Machine-learning estimates, not calculations

* Fm-3m TbAs(100) on Pnma Cr3C2(001): ML-estimated r2SCAN+rVV10 interface separation energy 2.5 J m⁻²
* monoclinic MoO₂(010)/cubic Ge(100) stack: ML-estimated r2SCAN+rVV10 (remark: this method failed a lab check: work of separation) interface separation energy 1.33 J m⁻²
* Hf(0001) on InTaO4(−111) (wolframite structure): ML-estimated r2SCAN+rVV10 (remark: this method failed a lab check: a work of adhesion's change between two substrates) work of interfacial separation per unit area 3.32 J m⁻²
* tetragonal TaRu(110)/cubic Co₂MnSn(100) stack: ML-estimated r2SCAN+rVV10 interface separation energy 4.95 J m⁻²
* hexagonal GaN(101̄0)/rhombohedral B₆As(0001) stack: ML-estimated r2SCAN+rVV10 interface separation energy 3.67 J m⁻²
* orthorhombic Mo₂C(111)/tetragonal Sr₃Ti₂O₇(001) stack: ML-estimated r2SCAN+rVV10 (remark: this method failed a lab check: work of separation) interface separation energy 1.4 J m⁻²
* P63/mmc Co(0001) on C2/m Lu2Si2O7(110): ML-estimated r2SCAN+rVV10 (remark: this method failed a lab check: work of separation) interface separation energy 0.97 J m⁻²
* W(100) [Im3̄m]/cubic NiAl(110) stack: ML-estimated r2SCAN+rVV10 interface separation energy 4.25 J m⁻²
* cubic MgPd(111)/rhombohedral SnSb₂Te₄(0001) stack: ML-estimated r2SCAN+rVV10 (remark: this method failed a lab check: work of separation) interface separation energy 1.58 J m⁻²
* orthorhombic K₂SO₄(001)/orthorhombic InS(010) stack: ML-estimated r2SCAN+rVV10 interface separation energy 0.2 J m⁻²
* cubic Mg₃NF₃(100)/tetragonal CdSiAs₂(101) stack: ML-estimated r2SCAN+rVV10 interface separation energy 0.4 J m⁻²
* cubic LaZn(100)/orthorhombic Cu₂MgSiS₄(010) stack: ML-estimated r2SCAN+rVV10 (remark: this method failed a lab check: work of separation) interface separation energy 1.52 J m⁻²